Estimated by a model fitted to DFT

- V(100)/TbZn(110): ML-estimated r²SCAN+rVV10 work of separation 3.22 J/m²
- Fm-3m Al(100) on Cmcm TiSi2(001): ML-estimated r²SCAN+rVV10 work of separation 2.36 J/m²
- Mo3Si(100)/Sr2Si(100): ML-estimated r²SCAN+rVV10 (remark: this method failed a lab check: work of separation) work of separation 1.94 J/m²
- Cu(111)/ScAl3C3(0001): ML-estimated r²SCAN+rVV10 (remark: this method failed a lab check: work of separation) work of separation 1.65 J/m²